Calculated results with some random noise added

approximate HSE06 gives a tantalum–nitrogen defect pair (Ta(Hf)–N(O)) in m-hafnia a (3+/0) charge transition level above the VBM of 1.47 eV.